Neither calculated nor measured, every value below is a machine-learned model's estimate of what the named method would find. Some random noise has been added.

For the binding energy Eb (neutral pair from neutral constituents, > 0 is attractive) of a defect pair of a substitutional B impurity at the W site and a substitutional P impurity at the Se site (BW–PSe) in 2H-tungsten(IV) selenide (P6₃/mmc, no. 194), surrogate DFT-HSE06 yields 0.76 eV.
In surrogate DFT-r2SCAN, the energy of segregation (dopant at the optimal interface site minus dopant in the semiconductor) associated with a single silver interstitial located at the Si(111)/IrGe boundary (remark: an idealized interface) is about -2.51 eV.
For a system consisting of the defect in α-germanium made by adding an extra sulfur atom between lattice sites to a monovacancy with two As substituted in its first shell, the surrogate DFT-HSE06 attachment energy (one extra neutral interstitial joining a neutral cluster, positive if bound) is about 2.5 eV.
The predicted association energy (neutral pair from neutral constituents, positive means attraction) for a defect pair of Sb at the O position and Pd at an interstitial site in bromellite (BeO), using surrogate DFT-HSE06, is 6.0 eV.
Here the relaxed interfacial work of separation for an overlayer of W(110) on Mo-terminated Mo$_{2}$B(001) with 6.5e14 sulfur atoms per square centimetre at the buried interface (remark: this method has passed no lab check, and failed one on pairs that react) is given by surrogate r2SCAN+rVV10 as about 1.92 J/m².
The entry for Cu(111) bonded to TiSi-terminated Ti$_{5}$Si$_{3}$(0001) with fluorine at a dose of 1.0e15 cm^-2 in between (remark: this method has passed no lab check, and failed one on pairs that react) records the surrogate r2SCAN+rVV10 relaxed work of separation (cost per unit area of detaching the film, with the impurity on the more favourable face) as 0.6 J/m².
We consider the beryllium-on-Si substitution at the SiGe(001) face beneath a layer of Sc$_{3}$Si$_{5}$ (remark: an idealized interface), for which the surrogate DFT-r2SCAN bulk-to-interface transfer energy (dopant energy at the best interface site minus that in the semiconductor) is -1.7 eV.
In this work, the relaxed separation work (lower of the values for leaving the impurity on the film or on the substrate) for the K(110)/WSi$_{2}$(001) junction incorporating titanium at a coverage of 2.17 ML (remark: this method has passed no lab check, and failed one on pairs that react) at the surrogate r2SCAN+rVV10 level is 1.18 J/m².
Question: For a palladium–vacancy defect pair (Pd_Ge–V_Si) in zinc-blende Si0.5Ge0.5 (F-43m, ordered arrangement of the alloy atoms), what is the pair binding energy (neutral defects, isolated defects minus complex) in surrogate DFT-HSE06? Answer: about 1.9 eV.
Our surrogate DFT-r2SCAN estimate of the bulk-to-interface segregation energy for the sulfur-on-Si substitution at the junction of In and SiGe(001) (remark: an idealized interface) is -1.4 eV.
